{"compound": "tetragonal Ag₂HgSnTe₄(100) slab", "space_group": "I4̄", "method": "ML-RPBE", "RPBE Ead(COOH) [eV]": 0.32}